Estimates only: a machine-learned model predicted what each named method would give, and no value below is a calculation or measurement. Some random noise has been added.

What does ML-predicted DFT (r2SCAN) give for the relaxed work of adhesion of an interface holding 1.3e15 atoms/cm² of fluorine between Sn(100) and anti-anatase-structured Mo<sub>2</sub>N(101) (remark: not checked against measurements)? 0.3 J m⁻².
[ML-predicted hybrid DFT (HSE06)] The Eb (positive = bound) for neutral defects for a pair made of a substitutional Li dopant and a substitutional Ni dopant in α-germanium is 0.5 eV.
For a system consisting of the Cr_Ge–Ag_i center in zinc-blende GeSi (F-43m, an ordered alloy), the ML-predicted hybrid DFT (HSE06) association energy for neutral pair from neutral constituents (positive means attraction) is 2.5 eV.
If ML-predicted hybrid DFT (HSE06) is used for a complex of N incorporated on the O sublattice and an interstitial Pt atom in alpha-alumina, the resulting binding energy E_b (energy released on pairing) for neutral pair from neutral constituents is 5.87 eV.
This section concerns a layer of Na(110) on a substrate of bixbyite-structured Sc<sub>2</sub>O<sub>3</sub>(110) with fluorine at 6.6 atoms per nm² sandwiched between them (remark: not checked against measurements), whose relaxed work of adhesion in ML-predicted DFT (r2SCAN) is 1.2 J m⁻².
In ML-predicted hybrid DFT (HSE06), the binding energy (positive if they attract) (between neutral defects) associated with the F<sub>i</sub>–Ni<sub>i</sub> complex in gallium antimonide GaSb is about 0.86 eV.
In the ML-predicted DFT (r2SCAN) description of a single carbon interstitial at the Si(001) face beneath a layer of a-CaO (remark: an idealized interface; a learned potential made the glass), the best-site segregation energy (interface minus semiconductor interior) is -0.94 eV.
With ML-predicted DFT (r2SCAN), the work of separation for an overlayer of Re(0001) on ZrO<sub>2</sub>(-111) (baddeleyite type) with hydrogen impurities at 8.3e14 cm⁻² at the buried interface (remark: not checked against measurements) is 0.46 J m⁻².
